Estimates for ideal, clean interfaces

Calculations on the cubic LiBr(100)/hexagonal ZnO(11-20) interface with estimated r2SCAN+rVV10 yield a work per unit area to separate the interface into two free surfaces of 1.25 J/m².
With estimated r2SCAN+rVV10, we obtain for the fcc Pd(111)/monoclinic GaTe(20-1) interface (remark: this method failed a lab check: work of separation) a work per unit area to separate the interface into two free surfaces of 1.12 J/m².
Calculations on the orthorhombic CrB(010)/tetragonal Zr2Ni(101) interface with estimated r2SCAN+rVV10 yield a work per unit area to separate the interface into two free surfaces of 4.06 J/m².
With estimated r2SCAN+rVV10, we obtain for the face-centered cubic Ag(100)/rhombohedral NiS(10-11) interface a work per unit area to separate the interface into two free surfaces of 1.49 J/m².
Calculations on the hexagonal NiAs(10-10)/rhombohedral CuRhO2(10-11) interface with estimated r2SCAN+rVV10 (remark: this method failed a lab check: work of separation) yield a work per unit area to separate the interface into two free surfaces of 1.58 J/m².
With estimated r2SCAN+rVV10, we obtain for Fd-3m Ti2C(100) on P6/mmm NbAu2(11-20) a work per unit area to separate the interface into two free surfaces of 3.39 J/m².
With estimated r2SCAN+rVV10, we obtain for the cubic Cu3Au(111)/tetragonal TiH2(101) interface a work per unit area to separate the interface into two free surfaces of 2.13 J/m².
Calculations on the cubic RbI(110)/monoclinic BaBiO3(111) interface with estimated r2SCAN+rVV10 yield a work per unit area to separate the interface into two free surfaces of 0.32 J/m².